crystal  space group  functional  result
Ba4 F8 Li2 O1  P4/mmm, #123  ML-r²SCAN0  estimated band gap 5.63 eV
Mg4V2S9 (magnesium vanadium sulfide)  Ibam, #72  ML-r²SCAN+U  bulk modulus 38.8 GPa